Estimated by a model fitted to DFT

face-centered cubic Al(110)/hexagonal VB₂(101̄2) junction / ML-r²SCAN+rVV10 / work of separation 3.1 J/m²
Cu3Au(111) on ThO2(110) (fluorite structure) / ML-r²SCAN+rVV10 (remark: this method failed a lab check: a work of adhesion's change between two substrates) / work of separation 1 J/m²
Cmcm TaB(010) on P-3m1 BaMg2P2(0001) / ML-r²SCAN+rVV10 (remark: this method failed a lab check: work of separation) / work of separation 2.1 J/m²
P63mc ZnS(0001)A on P63/mmc Li3As(0001) / ML-r²SCAN+rVV10 / work of separation 0.6 J/m²
Pm-3m TiRe(110) on Pm-3m PdCu3(110) / ML-r²SCAN+rVV10 / work of separation 4.3 J/m²
P63/mmc TiSe(10-10) on C2/c ZnSiO3(010) / ML-r²SCAN+rVV10 (remark: this method failed a lab check: work of separation) / work of separation 0.7 J/m²
I-42m Cu2ZnGeS4(110) on Pnma CaSnO3(010) / ML-r²SCAN+rVV10 / work of separation 0.7 J/m²
full-Heusler Co₂FeAl(110)/tetragonal MnAl(001) junction / ML-r²SCAN+rVV10 / work of separation 4.1 J/m²
zircon-type TbAsO₄(100)/rhombohedral LiCoO₂(0001) junction / ML-r²SCAN+rVV10 / work of separation 0.9 J/m²
hexagonal Re(0001)/tetragonal TaRu(101) junction / ML-r²SCAN+rVV10 / work of separation 5.2 J/m²
face-centered cubic Rh(100)/rhombohedral Y₂C(0001) junction / ML-r²SCAN+rVV10 / work of separation 4.2 J/m²
cubic SrTl(100)/hexagonal YSi₂(101̄0) junction / ML-r²SCAN+rVV10 / work of separation 1.7 J/m²
Na(110) on B-ended ReB2(0001) (rhenium diboride structure) / ML-r²SCAN+rVV10 (remark: this method has passed no lab check, and failed one on pairs that react) / work of separation 1.5 J/m²
P63/mmc Ru(10-11) on P6222 TaGe2(10-11) / ML-r²SCAN+rVV10 / work of separation 4.4 J/m²
cubic HfPdSn(100)/NaCl-type NaI(100) junction / ML-r²SCAN+rVV10 / work of separation 1 J/m²
P63mc MoN(10-10) on Fm-3m CaSe(100) / ML-r²SCAN+rVV10 (remark: this method failed a lab check: work of separation) / work of separation 0.8 J/m²
body-centered cubic Ta(110)/tetragonal AgInS₂(101) junction / ML-r²SCAN+rVV10 (remark: this method failed a lab check: work of separation) / work of separation 3.1 J/m²
cubic SrTl(100)/Cu3Au-type NbIr₃(110) junction / ML-r²SCAN+rVV10 / work of separation 3.3 J/m²
tetragonal CuAl₂(211)/tetragonal TiSb₂(110) junction / ML-r²SCAN+rVV10 / work of separation 1.9 J/m²
body-centered cubic K(110)/rhombohedral Sb(011̄5) junction / ML-r²SCAN+rVV10 / work of separation 1 J/m²
orthorhombic Y₃Ge₅(011)/cubic ScSe(100) junction / ML-r²SCAN+rVV10 / work of separation 1.1 J/m²
hexagonal NbN(101̄0)/cubic Co₂MnSi(110) junction / ML-r²SCAN+rVV10 / work of separation 2.3 J/m²
cubic NiAl(110)/pyrite CoS₂(100) junction / ML-r²SCAN+rVV10 / work of separation 1.6 J/m²
hexagonal Nb₂GaC(0001)/tetragonal SnO₂(101) junction / ML-r²SCAN+rVV10 (remark: this method failed a lab check: work of separation) / work of separation 4.5 J/m²